Machine-learning estimates, not calculations

Within ML-r2SCAN+rVV10, Ag<sub>2</sub>BaSnS<sub>4</sub>(001)/HfO<sub>2</sub>(001) (Pbca) is found to have a work of separation of 0.8 J/m².

In(101)/K(111) was studied in ML-r2SCAN+rVV10, where its work of separation equals 0.7 J/m².

Within ML-r2SCAN+rVV10, Fm-3m Ag(100) on P-6m2 LiPd(10-11) is found to have a work of separation of 2.1 J/m².

PbCl<sub>2</sub>(101)/AuI(001) was studied in ML-r2SCAN+rVV10, where its work of separation equals 0.2 J/m².

Within ML-r2SCAN+rVV10, tetragonal MoO<sub>2</sub>(100)/ZrB<sub>12</sub>(110) is found to have a work of separation of 2.5 J/m².

Within ML-r2SCAN+rVV10, PtSb(10-11)/RuO<sub>2</sub>(110) is found to have a work of separation of 1.5 J/m².

F-43m InP(100) on I-42d MgGeAs2(001) was studied in ML-r2SCAN+rVV10, where its work of separation equals 2.1 J/m².

Within ML-r2SCAN+rVV10, Tm(0001)/Sm<sub>2</sub>O<sub>2</sub>S(0001) (remark: this method failed a lab check: work of separation) is found to have a work of separation of 2.7 J/m².

P6/mmm NbAu2(10-11) on P2/c GdTaO4(001) was studied in ML-r2SCAN+rVV10 (remark: this method failed a lab check: work of separation), where its work of separation equals 1.3 J/m².

Pd(111)/Na<sub>2</sub>HgO<sub>2</sub>(110) was studied in ML-r2SCAN+rVV10 (remark: this method failed a lab check: work of separation), where its work of separation equals 1.2 J/m².

R-3 Mo3Te4(01-12) on I4/m Nb5Se4(110) was studied in ML-r2SCAN+rVV10, where its work of separation equals 0.5 J/m².

Within ML-r2SCAN+rVV10, SrMg(100)/SrRuO<sub>3</sub>(010) is found to have a work of separation of 3.6 J/m².

Fd-3m HfMo2(110) on Pm-3m CsBr(110) was studied in ML-r2SCAN+rVV10 (remark: this method failed a lab check: work of separation), where its work of separation equals 0.8 J/m².

Mg<sub>2</sub>Si(111)/Si(100) was studied in ML-r2SCAN+rVV10, where its work of separation equals 1.3 J/m².

Li(100)/Cu(110) was studied in ML-r2SCAN+rVV10, where its work of separation equals 2.2 J/m².

MnIr(112)/CoSn(20-21) was studied in ML-r2SCAN+rVV10, where its work of separation equals 3.4 J/m².